Surrogate-model predictions

With ML-predicted DFT-HSE06, we obtain for a defect pair of a S dopant on a P site and an Y dopant on a Ga site in gallium phosphide (GaP) a binding energy (positive if they attract) (between neutral defects) of 0.24 eV.

With estimated DFT-HSE06, we obtain for a defect pair of a K dopant on a Si site and O in an interstitial position in beta-Si<sub>3</sub>N<sub>4</sub> a binding energy (positive if they attract) (K_Si(-2) + O_i(-1) → K_Si–O_i(-3)) of 1.23 eV.

With ML-DFT-HSE06, we obtain for a defect pair of a Na dopant on a Zr site and a Zn dopant on a Zr site in monoclinic ZrO<sub>2</sub> (remark: shallow levels aren't counted) a transition level above valence band (-3/-5) of 2.38 eV.

With estimated DFT-HSE06, we obtain for a defect pair of a Si dopant on a Ga site and a Te dopant on an O site in monoclinic Ga<sub>2</sub>O<sub>3</sub> a binding energy (positive if they attract) (Fermi level at mid-gap) of -0.17 eV.

Calculations on vanadium (V, which isn't a vacancy) on Ge's site next to interstitial Ni in zinc-blende SiGe in F-43m (an ordered alloy) with surrogate DFT-HSE06 yield a binding energy (positive if they attract) (vanadium_Ge(-1) + Ni_i(+1) → vanadium_Ge–Ni_i(0)) of 0.79 eV.

Calculations on a defect pair of a Ba dopant on a Mg site and a P dopant on an O site in magnesium oxide (MgO) with ML-estimated DFT-HSE06 yield a binding energy (positive if they attract) (Fermi level at the conduction band's bottom) of 0.21 eV.

Calculations on a defect pair of a Na dopant on an Al site and H in an interstitial position in aluminum nitride (AlN) with ML-predicted DFT-HSE06 yield a binding energy (positive if they attract) (Na_Al(-1) + H_i(+1) → Na_Al–H_i(0)) of 1.9 eV.

Calculations on a defect pair of an Al dopant on a Hf site and Cu in an interstitial position in ferroelectric orthorhombic HfO<sub>2</sub> with ML-estimated DFT-HSE06 yield a binding energy (positive if they attract) (Al_Hf(0) + Cu_i(+3) → Al_Hf–Cu_i(+3)) of 1.06 eV.